Estimates, from a fitted model

# ML-estimated band gap [eV]; ML-estimated thermal conductivity [W/(m K)]; ML-estimated Debye characteristic temperature [K]
Mg2Ge2AsP3: 1.97, 10.0, 360
In0.3Ga0.7As0.19P0.81: 2.01, 8.5, 360
KO3Os: 0.14, 8.1, 410
CuIn0.99Ga0.01Se2: 1.02, 4.88, 220
KAl3P2S10: 3.46, 1.48, 270
Li2MgSiS4: 4.24, 3.63, 380
LiFeAs2S0.1O6.9: 2.82, 2.78, 420
Sr0.06Ca2.94PO5F: 7.10, 2.00, 530
Tl0.8In0.8Ge0.2Se2: 1.84, 0.401, 150
SPbCl: 2.14, 0.77, 170
Rb0.7Li0.3Ga2AgSe4: 2.00, 0.63, 200
Cs4P2PdSe8 (space group P-1, no. 2): 1.65, 0.62, 120
lead chloroiodide: 3.15, 0.500, 120
Sr2ZnSe3: 2.80, 1.29, 240
Zn1.6Cd1.4P2: 1.00, 2.16, 270
RbTiPS5: 1.68, 1.07, 250
TmTa2S5: 0.57, 3.80, 280
Sm0.06Zn2Si0.94O4: 5.37, 5.2, 440
Ba(ScSe2)2: 1.74, 1.54, 260
YB(SbO4)2: 3.63, 4.72, 440
Zr3AlN5: 2.30, 6.6, 620
Zn0.98Bi0.02O (space group P63mc, no. 186): 3.12, 22.1, 410
Nd0.99Pr0.01B3O6 (space group C2/c, no. 15): 6.77, 4.19, 570
BS2SeN2Cl5: 2.82, 1.38, 160
Ba2KNb3N10 (space group P4/mmm): 1.80, 2.83, 350
Cu1.28Ag0.72ZnSnS4: 1.52, 1.68, 280
Ho2Te3 (space group R-3m): 1.11, 1.68, 190
K2BeGe2O6: 5.27, 2.77, 410
Cs3In2F9: 7.21, 1.44, 190
CsNdGeS4: 3.29, 0.92, 200
Ge0.8Sn0.2P: 0.76, 5.1, 310
MnPTe: 0.79, 5.7, 270